Machine-learning estimates, not calculations

zirconium disilicide (010)/TiGa$_{3}$(001) stack by estimated r²SCAN+rVV10 → work of separation 4.3 J m⁻²
pentaniobium trisilicide (101)/tantalum nitride (10$\bar{1}$1) [P$\bar{6}$2m] stack by estimated r²SCAN+rVV10 → work of separation 3.44 J m⁻²
cobalt aluminide (110)/potassium chloride (001) (rock salt type) by estimated r²SCAN+rVV10 (remark: this method failed a lab check: a work of adhesion's change between two substrates) → work of separation 0.35 J m⁻²
diiridium phosphide (100)/NbIr(110) stack by estimated r²SCAN+rVV10 → work of separation 7.6 J m⁻²
Al3Sc(111) on TeO2(101) (paratellurite structure) by estimated r²SCAN+rVV10 (remark: this method failed a lab check: a work of adhesion's change between two substrates) → work of separation 2.15 J m⁻²
Y$_{2}$BiO$_{2}$(001)/gold(I) bromide (001) stack by estimated r²SCAN+rVV10 (remark: this method failed a lab check: work of separation) → work of separation 2.74 J m⁻²
Cc Cu2SiS3(010) on R-3c Ba3W2O9(01-12) by estimated r²SCAN+rVV10 → work of separation 0.86 J m⁻²
P63/mmc ZrNi3(0001) on Fd-3m PrMg2(100) by estimated r²SCAN+rVV10 → work of separation 2.86 J m⁻²
sodium bismuthate (0001)/manganese(II) fluoride (101) stack by estimated r²SCAN+rVV10 → work of separation 0.44 J m⁻²
TiRe(110)/nickel nitride (10$\bar{1}$1) stack by estimated r²SCAN+rVV10 → work of separation 4.85 J m⁻²
P-3m1 La2O3(0001) on P-3m1 MgAl2C2(0001) by estimated r²SCAN+rVV10 → work of separation 1.04 J m⁻²
tantalum arsenide (103)/YCu$_{5}$(10$\bar{1}$0) stack by estimated r²SCAN+rVV10 → work of separation 2.43 J m⁻²
Pm-3n Nb3Sn(110) on Im-3m Cs(110) by estimated r²SCAN+rVV10 → work of separation 0.96 J m⁻²
Fm-3m Ni(100) on R3m InSe(0001) by estimated r²SCAN+rVV10 (remark: this method failed a lab check: work of separation) → work of separation 1.23 J m⁻²
copper(I) sulfide (100)/copper gallium diselenide (110) stack by estimated r²SCAN+rVV10 → work of separation 0.55 J m⁻²
dysprosium(0001)/Mg$_{2}$PN$_{3}$(100) stack by estimated r²SCAN+rVV10 (remark: this method failed a lab check: work of separation) → work of separation 1.78 J m⁻²
hafnium monosilicide (210)/ferroelectric orthorhombic hafnium oxide (100) stack by estimated r²SCAN+rVV10 (remark: this method failed a lab check: work of separation) → work of separation 1.73 J m⁻²
manganese aluminum (001)/dicobalt boride (101) stack by estimated r²SCAN+rVV10 → work of separation 4.37 J m⁻²
Pm-3m Cu3Au(110) on P4/mbm Nb3Si2(100) by estimated r²SCAN+rVV10 → work of separation 3.64 J m⁻²
strontium pyroniobate (010)/zinc chromite (110) stack by estimated r²SCAN+rVV10 → work of separation 1.19 J m⁻²
I4/mmm TiGa3(112) on P21/m In6S7(001) by estimated r²SCAN+rVV10 (remark: this method failed a lab check: work of separation) → work of separation 1.03 J m⁻²
Nb$_{2}$Se(001)/lead(111) stack by estimated r²SCAN+rVV10 → work of separation 0.8 J m⁻²
lanthanum(111)/ditantalum silicide (112) (CuAl2 type) by estimated r²SCAN+rVV10 (remark: this method has passed no lab check, and failed one on pairs that react) → work of separation 2.92 J m⁻²
Nb$_{4}$O$_{5}$(100)/thulium(10$\bar{1}$1) stack by estimated r²SCAN+rVV10 → work of separation 3.67 J m⁻²